crystal	symmetry	case	functional	remark	result
amorphous Ni72Si17B11 oxide	-	-	ML-r2SCAN+rVV10	a learned potential made the glass	density 4.39 g/cm³
ZnAlSbS	R3m	(11-20) surface	an ML model of the study of adsorption in HSE06 (starting from r2SCAN's structures)	-	adsorption energy of H by HSE06 0.30 eV
Al0.3125Ga0.6875As/AlAs0.6875P0.3125 on GaAs(110)	-	-	ML-HSE06 with spin–orbit coupling	this method failed a lab check	hole barrier from the first layer into the second 0.52 eV
Sr2MnF7	C2/m	-	ML-hybrid DFT (HSE06)	-	predicted band gap 4.09 eV
trigonal CoAl2F9	P-3m1, trigonal	(0001) surface	ML-DFT (r2SCAN)	-	ionization potential 9.60 eV
triclinic (Cl2H6)(Ge2O2Cl8)	P-1, triclinic	-	ML-r2SCAN+rVV10	-	mean electron effective mass 0.87 electron masses
triclinic Mg11AlSe8O4	P1, triclinic	(1-10) surface	ML-DFT (r2SCAN)	-	surface energy 0.54 J/m²
LiCuF3	P-1	neutral Li vacancy, Li-rich	ML-DFT (r2SCAN)	-	formation energy 5.09 eV
ZrSe2 monolayer contacted by Zr (0001)	-	-	ML-r2SCAN+rVV10 with HSE06 band edges	this method failed a lab check	electron barrier 0.32 eV
Sc5Si3/Si (100) interface, with Be segregation	-	-	ML-r2SCAN with HSE06 band edges	this method failed a lab check	electron barrier 0.21 eV
BaBr2 (001) (Pnma)/LaMg3 (110) (Fm-3m), coincidence cell 3	-	-	ML-r2SCAN+rVV10	this method failed a lab check	work of separation 0.63 J/m²
Ga0.6875In0.3125As/In0.5625Ga0.4375As0.625P0.375, strained to GaAs (001)	-	-	ML-HSE06 with spin–orbit coupling	this method failed a lab check	electron barrier from the first layer into the second 0.08 eV
Ta2O5-SrO glass (48.1 mol% Ta2O5, balance SrO)	-	-	ML-r2SCAN+rVV10	a learned potential made the glass	Young's modulus 72 GPa
BaO/MoTe2 monolayer gate stack	-	-	ML-r2SCAN with hybrid band edges	a learned potential made the glass; this method failed a lab check	electron barrier 2.16 eV
Mg4Se3Te	P-43m	-	ML-hybrid DFT (HSE06)	-	predicted band gap 3.06 eV
tetragonal Li2Mg5Ni12O18	P-4m2, tetragonal	-	ML-DFT (r2SCAN)	-	hole mass 2.00 m_e